Surrogate-model predictions

crystal & space group & case & theory & migration barrier [eV] \\
\hline
4H-SiC & - & vacancy-mediated manganese diffusion on the silicon sublattice, q=-1 & ML-estimated DFT (r2SCAN) & 3.93 \\
gallium phosphide GaP & - & interstitial platinum diffusion, q=0 & ML-predicted DFT (r2SCAN) & 0.69 \\
CaF2 & Fm-3m & Sc migration by the vacancy mechanism, fluorite-type, on Ca's site, paired with a vacancy of Ca, charge -1 & surrogate DFT (r2SCAN) & 2.55 \\
BeO & P63mc & Ta migration by the vacancy mechanism, wurtzite, on Be's site, paired with a vacancy of Be, charge +1 & ML-DFT (r2SCAN) & 2.75 \\
orthorhombic YF$_3$ & - & interstitial copper diffusion, q=+1 & ML-hybrid DFT (HSE06) & 1.06 \\
TiSi2 & Fddd & N migration by the vacancy mechanism, C54, on Ti's site, paired with a vacancy of Ti & ML-predicted DFT (r2SCAN) & 4.05 \\
tetragonal ZrO$_2$ & - & interstitial argon diffusion, q=0 & ML-predicted hybrid DFT (HSE06) & 1.14 \\
hexagonal La$_2$O$_3$ & - & interstitial nickel diffusion, q=+1 & ML-estimated DFT (r2SCAN) & 0.67 \\
Si & - & vacancy-mediated hydrogen diffusion on the silicon sublattice, q=+1 & ML-estimated hybrid DFT (HSE06) & 1.69 \\
zinc-blende BAs & - & vacancy-mediated yttrium diffusion on the boron sublattice, q=-3 & ML-DFT (r2SCAN) & 3.76 \\
bcc Ta & - & vacancy-mediated tellurium diffusion on the tantalum sublattice & surrogate DFT (r2SCAN) & 1.1 \\
MgO & Fm-3m & Na migration by the vacancy mechanism, rock-salt, on Mg's site, paired with a vacancy of Mg, charge -3 & ML-predicted DFT (r2SCAN) & 2 \\
zinc telluride ZnTe & - & vacancy-mediated arsenic diffusion on the tellurium sublattice, q=+2 & estimated hybrid DFT (HSE06) & 1.38 \\
bixbyite Sc$_2$O$_3$ & - & interstitial germanium diffusion, q=0 & surrogate hybrid DFT (HSE06) & 1.07 \\
cadmium telluride CdTe & - & interstitial antimony diffusion, q=-1 & estimated DFT (r2SCAN) & 0.65 \\
Al2O3 & C2/m & Co migration by the interstitial mechanism, θ-phase, charge +3 & estimated hybrid DFT (HSE06) & 1.3 \\
Ru & - & vacancy-mediated calcium diffusion on the ruthenium sublattice & ML-estimated DFT (r2SCAN) & 2.46 \\
β-Si$_3$N$_4$ & - & vacancy-mediated arsenic diffusion on the nitrogen sublattice, q=-1 & ML-predicted DFT (r2SCAN) & 4.86 \\
zinc selenide ZnSe & - & interstitial tin diffusion, q=0 & ML-predicted DFT (r2SCAN) & 0.71 \\
Al & Fm-3m & Cu migration by the vacancy mechanism, fcc, on Al's site, paired with a vacancy of Al & ML-predicted DFT (r2SCAN) & 0.77 \\
rutile TiO$_2$ & - & vacancy-mediated yttrium diffusion on the titanium sublattice, q=-5 & estimated DFT (r2SCAN) & 1.96 \\
bixbyite Y$_2$O$_3$ & - & vacancy-mediated iodine diffusion on the oxygen sublattice, q=+1 & ML-estimated DFT (r2SCAN) & 2.73 \\
ordered zinc-blende InGaAs$_2$ & - & interstitial lithium diffusion, q=+1 & ML-estimated DFT (r2SCAN) & 0.49 \\
InP & F-43m & Ga migration by the interstitial mechanism, zinc-blende, charge -1 & ML-estimated DFT (r2SCAN) & 1.03 \\